# ML estimates for possibly hypothetical materials

DyGe2Pd2 in I4/mmm
functional: ML-r²SCAN
remark: 4f levels left out
estimated electronic band gap: 0.00 eV

La6Pd5 in Pnnm
functional: ML-r²SCAN
estimated electronic band gap: 0.00 eV

Ca8Pd21Zn in P1
functional: ML-vdW-DF3-opt2
estimated electronic band gap: 0.00 eV

Hf7P15Sb2Te14Zr13 in P1
functional: ML-r²SCAN
estimated electronic band gap: 0.00 eV

BaPdScS3 in Cmcm
functional: ML-r²SCAN
estimated electronic band gap: 0.00 eV

AgCl8Fe2 in C2/m
functional: ML-r2SCAN+U
estimated electronic band gap: 0.43 eV

Se4TeZn in P4/m
functional: ML-GGA-PBEsol
estimated electronic band gap: 0.00 eV

HfO5Pd2 in P-1
functional: ML-r2SCANh
estimated electronic band gap: 1.16 eV

HfMo7Ni9O32 in C2/c
functional: ML-r²SCAN
estimated electronic band gap: 2.15 eV

C4H12V3Ti2N2O10 in P-1
functional: ML-r2SCAN+U+rVV10
estimated electronic band gap: 1.59 eV

INaPbTe in C2/m
functional: ML-r2SCAN+rVV10
estimated electronic band gap: 1.85 eV

Ag3PtSc3 in Ibam
functional: ML-r²SCAN
estimated electronic band gap: 0.00 eV

CCu4SiY5 in C2/m
functional: ML-r²SCAN
estimated electronic band gap: 0.00 eV

K2S6TeY2 in C2/m
functional: ML-r2SCAN+rVV10
estimated electronic band gap: 2.54 eV

PbSiZr in P4/nmm
functional: ML-r²SCAN
estimated electronic band gap: 0.00 eV

Ca2P in P2_1/m
functional: ML-r2SCAN+rVV10
estimated electronic band gap: 0.00 eV